Estimated by a model fitted to DFT

I4/mcm W5Si3(101) with a C2/c Ta6S(001) overlayer was studied in ML-estimated r2SCAN+rVV10, where its interfacial work of separation equals 5.15 J m-2.